formula; space group; theory; energy difference from the first conduction band to the next with the same spin [eV]
tetragonal AlCrSn2S6; P4, No. 75; ML-DFT (r2SCAN); 0.1
tetragonal K2TmCoO4; I-4, No. 82; ML-r2SCAN+U; 0.1
orthorhombic YCrWO6; Pna2_1, No. 33; ML-r2SCAN+U; 0.0
NaMn2AuO4; I-42m; ML-DFT (r2SCAN); 1.1
monoclinic AlH7CuN9; P2, No. 3; ML-r2SCAN+rVV10; 0.0
monoclinic MnCr3(PO4)4; Pm, No. 6; ML-r2SCAN+U; 0.4
monoclinic YVF4; C2/m, No. 12; ML-r2SCAN+U+rVV10; 0.5
LiPdCrF6; P321; ML-r2SCAN+U; 0.0
rhombohedral CoSc2TiO6; R3, No. 146; ML-r2SCAN+U; 0.0
monoclinic CsMo3O9; C2/m, No. 12; ML-r2SCAN+U; 0.1
monoclinic Cs2NaMgCoCl7; P2_1/m, No. 11; ML-r2SCAN+U; 0.1
tetragonal Rb8Co3O8; I-4, No. 82; ML-r2SCAN+U; 0.0
rhombohedral Na2TlPuBr6; R3, No. 146; ML-r2SCAN+rVV10; 0.0
monoclinic AgFe(BO3)2; C2/c, No. 15; ML-DFT (r2SCAN); 0.0
K2MnNp2S6; C2/m; ML-DFT (r2SCAN); 0.0
triclinic B22H22MnN8O6S2; P-1, No. 2; ML-r2SCAN+rVV10; 0.1
PaGeV2O8; Cmm2; ML-r2SCAN+U; 0.1
tetragonal K2CuCl4; P4_2/mnm, No. 136; ML-r2SCAN+U+rVV10; 0.0
Na3NiF6; P21/c; ML-r2SCAN+U; 0.0
hexagonal KFeSiS4; P6_3, No. 173; ML-r2SCAN+U; 0.0
monoclinic Ca2MgMnSe4; C2/m, No. 12; ML-r2SCAN+U; 0.2
monoclinic Cu3Zn3(AsO4)4; P2_1/c, No. 14; ML-DFT (r2SCAN); 0.0
trigonal Tl3Zn2NiF9; P-3m1, No. 164; ML-r2SCAN+U; 0.1
orthorhombic LiPb2CeS5; Cmc2_1, No. 36; ML-r2SCAN+rVV10; 0.0